Machine-learning estimates, not calculations

cuprite Cu2O, first-neighbour pair formed by substitutional Mg on the Cu site and a single W atom replacing Cu / ML-estimated HSE06 / Fermi-level-dependent binding energy at the valence band's top: -0.29 eV
SiGe, ordered as zinc blende (the real alloy is random), vacancy of Ge next to interstitial Cr / surrogate HSE06 (remark: shallow levels aren't counted) / ε(0/-1) above the valence band maximum: 0.52 eV
silicon, Cu_i interstitial beside Sb on the Si site / ML-estimated HSE06 / binding energy evaluated at the valence band's top: -0.4 eV
monoclinic ZrO2, substitutional scandium on the zirconium sublattice paired with a Se_O substitution / ML-HSE06 (remark: shallow levels aren't counted) / transition level above valence band (+1/-1): 2.01 eV
α-Al2O3, nearest-neighbour configuration of one Be atom in place of a host Al atom and Nb occupying one Al site / estimated HSE06 (remark: shallow levels aren't counted) / ε(+2/+1) above the valence band maximum: 0.29 eV
SiC, interstitial Ba atoms with charge +2, 4H / ML-estimated HSE06 / diffusion barrier: 2.38 eV
wurtzite AlN (space group P63mc), complex of substitutional Hf on the Al sublattice and a Cl interstitial / estimated HSE06 / charge-conserving binding energy for Hf_Al(+1) + Cl_i(+1) → Hf_Al–Cl_i(+2): -0.21 eV
wurtzite ZnO, Nb on Zn's site next to Re on Zn's site / surrogate HSE06 / binding energy (positive if they attract) (Nb_Zn(+3) + Re_Zn(+3) → Nb_Zn–Re_Zn(+6)): -2.98 eV